crystal & symmetry & case & functional & remark & result \\
\hline
orthorhombic Ca$_{3}$Ga$_{4}$O$_{9}$ & Cmm2 & interstitial boron ($\mathrm{B_{i}}$) & an ML model of the study of a defect (r2SCAN, against HSE06's band edges) & further charges may be stable & formation energy of the defect with the Fermi level at mid-gap, under growth conditions that favour it -0.03 eV \\
tetragonal Ag$_{2}$CdS$_{4}$Sn & I-42m & substitutional chlorine on the sulfur site ($\mathrm{Cl_{S}}$), in the growth that favours it most & ML-r2SCAN+rVV10 with HSE06 band edges & further charges may be stable & formation energy with the Fermi level at midgap 0.74 eV \\
Hg2AsF2 & P21/c & Hg vacancy, in the growth that favours it most & ML-r2SCAN+rVV10 with HSE06 band edges & further charges may be stable & formation energy with the Fermi level at midgap 1.07 eV \\
rhombohedral ordered Cd$_{0.5}$Zn$_{0.5}$Se & R3m & selenium vacancy ($\mathrm{V_{Se}}$), in the growth that favours it most & ML-r2SCAN+rVV10 with HSE06 band edges & further charges may be stable & formation energy with the Fermi level at midgap 1.25 eV \\
monoclinic Cu$_{2}$HfSeTe$_{2}$ & C2/m & substitutional nitrogen on the tellurium site ($\mathrm{N_{Te}}$), in the growth that favours it most & ML-r2SCAN with HSE06 band edges & further charges may be stable & formation energy with the Fermi level at midgap 1.85 eV \\
tetragonal O$_{4}$TaY & I4$_{1}$/amd & tantalum antisite on the yttrium site ($\mathrm{Ta_{Y}}$), in the growth that favours it most & ML-r2SCAN with HSE06 band edges & further charges may be stable & formation energy with the Fermi level at midgap -0.53 eV \\
B17O21N3 & P42/mcm & Be on B's site, in the growth that favours it most & ML-r2SCAN with HSE06 band edges & further charges may be stable & formation energy with the Fermi level at midgap 0.31 eV \\
cubic Be$_{26}$GeS$_{27}$ & F-43m & beryllium vacancy ($\mathrm{V_{Be}}$), in the growth that favours it most & ML-r2SCAN+rVV10 with HSE06 band edges & further charges may be stable & formation energy with the Fermi level at midgap 0.25 eV \\
rhombohedral HfS$_{2}$ & R-3m & substitutional zirconium on the hafnium site ($\mathrm{Zr_{Hf}}$), in the growth that favours it most & ML-r2SCAN+rVV10 with HSE06 band edges & further charges may be stable & formation energy with the Fermi level at midgap 0.11 eV \\
monoclinic CuSTeY & P2$_{1}$/c & substitutional zirconium on the yttrium site ($\mathrm{Zr_{Y}}$), in the growth that favours it most & ML-r2SCAN with HSE06 band edges & further charges may be stable & formation energy with the Fermi level at midgap 0.94 eV \\
CaMn2GeN4 & P21/c & N vacancy, in the growth that favours it most & ML-r2SCAN with HSE06 band edges & further charges may be stable & formation energy with the Fermi level at midgap 0.90 eV \\
Zn4SiGe3As6P2 & C2/m & As vacancy, in the growth that favours it most & ML-r2SCAN with HSE06 band edges & further charges may be stable & formation energy with the Fermi level at midgap 1.62 eV \\
tetragonal O$_{4}$Sn$_{2}$Ti & P4$_{2}$/mbc & substitutional chromium on the titanium site ($\mathrm{Cr_{Ti}}$), in the growth that favours it most & ML-r2SCAN with HSE06 band edges & further charges may be stable & formation energy with the Fermi level at midgap 0.25 eV \\
tetragonal Ac$_{2}$Ca$_{3}$O$_{6}$ & I4/mmm & native actinium interstitial ($\mathrm{Ac_{i}}$), in the growth that favours it most & ML-r2SCAN with HSE06 band edges & further charges may be stable & formation energy with the Fermi level at midgap -0.30 eV \\
rhombohedral Te & R-3 & cobalt on a lattice site ($\mathrm{Co_{Te}}$), in the growth that favours it most & ML-r2SCAN+rVV10 with HSE06 band edges & further charges may be stable & formation energy with the Fermi level at midgap 1.75 eV \\
orthorhombic AlCuHgTe$_{3}$ & C222$_{1}$ & interstitial hydrogen ($\mathrm{H_{i}}$) & an ML model of the study of a defect (r2SCAN+rVV10, against HSE06's band edges) & further charges may be stable & formation energy of the defect with the Fermi level at mid-gap, under growth conditions that favour it 1.69 eV \\
monoclinic GaGeNSr$_{2}$ & P2$_{1}$/m & substitutional lanthanum on the strontium site ($\mathrm{La_{Sr}}$), in the growth that favours it most & ML-r2SCAN with HSE06 band edges & further charges may be stable & formation energy with the Fermi level at midgap 0.11 eV \\
cubic O$_{7}$Sc$_{2}$Si$_{2}$ & Fd-3m & interstitial hydrogen ($\mathrm{H_{i}}$) & an ML model of the study of a defect (r2SCAN, against HSE06's band edges) & further charges may be stable & formation energy of the defect with the Fermi level at mid-gap, under growth conditions that favour it 1.81 eV \\
HgGa2Te4 & I-42m & Te vacancy, in the growth that favours it most & ML-r2SCAN+rVV10 with HSE06 band edges & further charges may be stable & formation energy with the Fermi level at midgap 1.47 eV \\
orthorhombic N$_{2}$SnZn & Pna2$_{1}$ & substitutional indium on the tin site ($\mathrm{In_{Sn}}$) & an ML model of the study of a defect (r2SCAN, against HSE06's band edges) & further charges may be stable & formation energy of the defect with the Fermi level at mid-gap, under growth conditions that favour it 1.49 eV \\
tetragonal BaO$_{12}$Sr$_{3}$Ti$_{4}$ & I4mm & substitutional lutetium on the titanium site ($\mathrm{Lu_{Ti}}$) & an ML model of the study of a defect (r2SCAN, against HSE06's band edges, with one trapped carrier's self-interaction removed) & further charges may be stable & formation energy of the defect with the Fermi level at mid-gap, under growth conditions that favour it 0.48 eV \\
tetragonal CaCuFS & P4/nmm & substitutional bromine on the sulfur site ($\mathrm{Br_{S}}$), in the growth that favours it most & ML-r2SCAN with HSE06 band edges & further charges may be stable & formation energy with the Fermi level at midgap 1.94 eV \\
Bi4Ta2O11 & P-1 & Ti on Ta's site, in the growth that favours it most & ML-r2SCAN with HSE06 band edges & further charges may be stable & formation energy with the Fermi level at midgap -0.02 eV \\
monoclinic S$_{4}$Sn$_{3}$Sr & Pm & substitutional carbon on the sulfur site ($\mathrm{C_{S}}$), in the growth that favours it most & ML-r2SCAN+rVV10 with HSE06 band edges & further charges may be stable & formation energy with the Fermi level at midgap 3.11 eV \\
SrGe6TeSe6 & Fd-3m & In on Se's site & an ML model of the study of a defect (r2SCAN+rVV10, against HSE06's band edges, with one trapped carrier's self-interaction removed) & further charges may be stable & formation energy of the defect with the Fermi level at mid-gap, under growth conditions that favour it 1.92 eV \\
tetragonal CaMoO$_{4}$ & P4/nbm & oxygen vacancy ($\mathrm{V_{O}}$), in the growth that favours it most & ML-r2SCAN with HSE06 band edges & further charges may be stable & formation energy with the Fermi level at midgap 0.24 eV \\
Cd3ZnTe4 & I-42m & interstitial H & an ML model of the study of a defect (r2SCAN, against HSE06's band edges) & further charges may be stable & formation energy of the defect with the Fermi level at mid-gap, under growth conditions that favour it 1.98 eV \\
SrCN2 & R-3m & interstitial Sr, in the growth that favours it most & ML-r2SCAN with HSE06 band edges & further charges may be stable & formation energy with the Fermi level at midgap 0.87 eV \\
SnAsS & Pnna & P on S's site, in the growth that favours it most & ML-r2SCAN+rVV10 with HSE06 band edges & further charges may be stable & formation energy with the Fermi level at midgap 1.03 eV \\
monoclinic Ca$_{3}$Lu$_{2}$O$_{6}$ & C2/m & oxygen antisite on the lutetium site ($\mathrm{O_{Lu}}$), in the growth that favours it most & ML-r2SCAN with HSE06 band edges & further charges may be stable & formation energy with the Fermi level at midgap 3.29 eV \\
rhombohedral CSi & R3m & substitutional tin on the silicon site ($\mathrm{Sn_{Si}}$), in the growth that favours it most & ML-r2SCAN with HSE06 band edges & further charges may be stable & formation energy with the Fermi level at midgap 2.51 eV \\
CaMgV3BiO11 & P-1 & Mg vacancy, in the growth that favours it most & ML-r2SCAN with HSE06 band edges & further charges may be stable & formation energy with the Fermi level at midgap 1.99 eV \\